Estimated by a model fitted to DFT

1. TiCoSb (110) [F-43m] with a TiSi₂ (010) [Fddd] overlayer: ML-estimated r2SCAN+rVV10 (remark: this method failed a lab check: work of separation) interface separation energy 2.75 J/m²
2. LaCuOS (102) [P4/nmm] with a VIr₃ (100) [Pm-3m] overlayer: ML-estimated r2SCAN+rVV10 (remark: this method failed a lab check: work of separation) interface separation energy 2.69 J/m²
3. MgH₂ (100) [P4₂/mnm] with a BeO (11-20) [P6₃mc] overlayer: ML-estimated r2SCAN+rVV10 interface separation energy 0.59 J/m²
4. K₂S (111) [Fm-3m] with a La₂O₃ (0001) [P-3m1] overlayer: ML-estimated r2SCAN+rVV10 interface separation energy 0.31 J/m²
5. Cmcm Pd3Te2(010) on P-4m2 AlInP2(100) [zincblende (110)]: ML-estimated r2SCAN+rVV10 (remark: this method failed a lab check: work of separation) interface separation energy 1.39 J/m²
6. LaNi₂ (100) [Fd-3m] with a DyH₂ (111) [Fm-3m] overlayer: ML-estimated r2SCAN+rVV10 interface separation energy 1.77 J/m²
7. Ir(111) on B-ended YB2(0001) (aluminium diboride structure): ML-estimated r2SCAN+rVV10 (remark: this method has passed no lab check, and failed one on pairs that react) work of interfacial separation per unit area 5.51 J/m²
8. BaGeF₆ (10-10) [R-3m] with a Cu (100) [Fm-3m] overlayer: ML-estimated r2SCAN+rVV10 (remark: this method failed a lab check: work of separation) interface separation energy 0.37 J/m²